# Predictions of a model fitted to DFT for real and hypothetical materials (not simulated directly)

* Ag2P3 [C2/m], Ge on P's site: ML-r²SCAN with HSE06 band edges (remark: further charges may be stable) trap level Et − Ev (0/-1) 0.0 eV
* Ca1 O6 Te1 Ti1 [P312], Ga-on-Te substitution: ML-r²SCAN with HSE06 band edges (remark: further charges may be stable) trap level Et − Ev (0/-1) 1.5 eV
* iron diselenide [Pnnm], N-on-Se substitution: ML-r²SCAN with HSE06 band edges (remark: further charges may be stable) trap level Et − Ev (0/-1) 1.0 eV
* Li2 Pb3 Pu1 S6 [C2/m], P-on-S substitution: ML-HSE06 (remark: further charges may be stable) trap level Et − Ev (0/-1) 0.3 eV
* GaSe [P63/mmc], I on Se's site: ML-DD-RSH-CAM (remark: further charges may be stable) trap level Et − Ev (0/-1) 1.8 eV
* Ga2Te3 [Cc], Zn on Ga's site: ML-HSE06 (remark: further charges may be stable) trap level Et − Ev (0/-1) 0.0 eV
* Cd3ZnTe4 [I-42m], Ni on Zn's site: ML-HSE06 (remark: further charges may be stable) trap level Et − Ev (0/-1) 1.2 eV
* Cu2 S3 Si1 Te1 Zn1 [Cm], Ag-on-Zn substitution: ML-r²SCAN with HSE06 band edges (remark: further charges may be stable) trap level Et − Ev (0/-1) 0.1 eV
* SrGa2O4 [P21/c], Co on Ga's site: ML-HSE06 (remark: further charges may be stable) trap level Et − Ev (0/-1) 3.0 eV
* ordered MgSn₀.₅Si₀.₅P₂ [I4̄], Al-on-Sn substitution: ML-HSE06 (remark: further charges may be stable) trap level Et − Ev (0/-1) 0.2 eV
* ScOF [P4/nmm], O on F's site: ML-r²SCAN with HSE06 band edges (remark: further charges may be stable) trap level Et − Ev (0/-1) 1.2 eV
* Mg2 O5 Ta2 [P3̄m1], vacant Mg site: ML-HSE06 (remark: further charges may be stable) trap level Et − Ev (0/-1) 0.2 eV
* gamma-tricalcium phosphate, Li-on-Ca substitution: ML-r²SCAN with HSE06 band edges (remark: further charges may be stable) trap level Et − Ev (0/-1) 1.3 eV
* molybdenum disulphide [P6₃/mmc], N-on-S substitution: ML-r²SCAN+rVV10 with HSE06 band edges (remark: further charges may be stable) trap level Et − Ev (0/-1) 0.2 eV
* As1 F6 Ga1 [R3̄], antisite As on the Ga sublattice: ML-HSE06 (remark: further charges may be stable) trap level Et − Ev (0/-1) 4.0 eV
* Ba1 O7 Sc4 [Pnma], Ga-on-Sc substitution: ML-HSE06 (remark: further charges may be stable) trap level Et − Ev (0/-1) 4.4 eV